Properties predicted by machine learning for known or invented materials:

With ML-r2SCAN meta-GGA, we obtain for amorphous Zn0.66In0.19Ga0.15O1.17 (remark: a learned potential made the glass) a static dielectric constant ε0 of 13.1.
Calculations on amorphous Pd53Mg31B16 oxide with ML-r2SCAN meta-GGA (remark: a learned potential made the glass) yield a static dielectric constant ε0 of 12.3.